Surrogate-model predictions

ML-predicted r2SCAN+rVV10 gives face-centered cubic gold(110) grown on L12-ordered CuAu3(100) an interface separation energy of 2.7 J m⁻².
ML-predicted r2SCAN+rVV10 gives hexagonal scandium diboride (0001) grown on monoclinic niobium diarsenide (001) an interface separation energy of 3.8 J m⁻².
ML-predicted r2SCAN+rVV10 predicts that cubic perovskite potassium magnesium hydride (110) grown on cubic potassium magnesium fluoride (110) has an interface separation energy of 1.7 J m⁻².
ML-predicted r2SCAN+rVV10 predicts that trigonal BaMg2Bi2(10-11) grown on trigonal calcium metaantimonate (11-20) has an interface separation energy of 1.2 J m⁻².
ML-predicted r2SCAN+rVV10 gives P63mc ZnO(10-10) on Fd-3m Si(100) an interface separation energy of 1.6 J m⁻².
ML-predicted r2SCAN+rVV10 gives Fd-3m MgCu2(100) on P63/mmc MoSe2(0001) (remark: this method failed a lab check: work of separation) an interface separation energy of 0.9 J m⁻².
ML-predicted r2SCAN+rVV10 predicts that zirconia(001) (tetragonal zirconia type) with a titanium nitride (001) overlayer (remark: this method failed a lab check: a work of adhesion's change between two substrates) has a work of interfacial separation per unit area of 1 J m⁻².
ML-predicted r2SCAN+rVV10 predicts that body-centered cubic tungsten(110) grown on orthorhombic potassium aurate (011) (remark: this method failed a lab check: work of separation) has an interface separation energy of 3.6 J m⁻².
ML-predicted r2SCAN+rVV10 gives P4/mmm Ba2Nb5O9(001) on Cmcm BaZnOS(010) (remark: this method failed a lab check: work of separation) an interface separation energy of 0.7 J m⁻².
ML-predicted r2SCAN+rVV10 predicts that R-3m KPrO2(10-14) on P3121 GaPO4(10-10) has an interface separation energy of 0.9 J m⁻².
ML-predicted r2SCAN+rVV10 gives P63mc ZnS(0001)A [4H polytype] on Fd-3m Si(111) an interface separation energy of 1.6 J m⁻².
ML-predicted r2SCAN+rVV10 predicts that cubic silicon(100) grown on cubic aluminum arsenide (100) has an interface separation energy of 1.8 J m⁻².